Estimated by a model fitted to DFT

## HfZrO4 (space group Pc), Fe on Hf's site next to a vacancy of Zr, an ordered alloy
ML-estimated HSE06 results
association energy for Fe_Hf(-1) + v_Zr(-1) → Fe_Hf–v_Zr(-2): 0.32 eV

## wurtzite AlN, nearest-neighbor pair of Nb on the Al site and a B_Al substitution
ML-HSE06 results
stabilization energy of the pair in B_Al(0) + Nb_Al(0) → B_Al–Nb_Al(0): 0.41 eV

## β-Ga2O3 (space group C2/m), Mo on Ga's site next to interstitial Li
surrogate HSE06 results
binding energy in the neutral charge state: 0.08 eV

## bulk hexagonal BN, N_B-V_B pair
ML-estimated HSE06 results
energy lowering upon pairing, N_B(+1) + v_B(0) → N_B–v_B(+1): 2.27 eV

## 4H-SiC (space group P63mc), vacancy on the Si site paired with a Mn_i interstitial
estimated HSE06 results
neutral-state association energy: 5.29 eV

## diamond-cubic Ge, O_Ge-Ru_Ge complex
estimated HSE06 results
neutral complex dissociation energy: 1.87 eV

## tetragonal SrTiO3 (space group I4/mcm), As on Ti's site next to interstitial Cu
estimated HSE06 results
fixed-charge binding energy (q = +3): 0.07 eV

## cassiterite (SnO2), F interstitial beside Si replacing a Sn atom
ML-HSE06 results
binding energy with pair and constituents neutral: 0.76 eV

## alpha-quartz SiO2 (space group P3221), Cu_i-H_i pair
estimated HSE06 results
complex binding energy with E_F at the valence band's top: -1.79 eV

## ceria (CeO2) (space group Fm-3m), nearest-neighbor pair of a Se atom occupying an O site and a Sc atom occupying a Ce site
estimated HSE06 results
neutral complex dissociation energy: 1.35 eV

## MgO (space group Fm-3m), nearest-neighbour configuration of substitutional As on the O site and one Cu atom in an interstitial position
ML-estimated HSE06 results
neutral binding energy: 4.21 eV

## monoclinic ZrO2, one Li atom in an interstitial position adjacent to C on the O sublattice
ML-HSE06 results
binding energy for C_O(-2) + Li_i(+1) → C_O–Li_i(-1): 0.75 eV

## zincite (ZnO), Be replacing a Zn atom next to substitutional Mo on the Zn sublattice
surrogate HSE06 results
binding energy with the Fermi level at the conduction band's bottom: 0.13 eV

## ZnTe (space group F-43m), nearest-neighbor pair of C replacing a Te atom and Ag on the Zn site
surrogate HSE06 results
binding energy of the pair in charge state -1: 0.4 eV

## cubic Sc2O3 (space group Ia-3), Se at an O site beside Hf at a Sc site
surrogate HSE06 results
binding energy (positive if they attract) (Hf_Sc(-1) + Se_O(0) → Hf_Sc–Se_O(-1)): 0.62 eV

## wurtzite GaN, single S atom replacing N and interstitial Co on neighbouring sites
ML-predicted HSE06 results
binding energy with pair and constituents neutral: -0.55 eV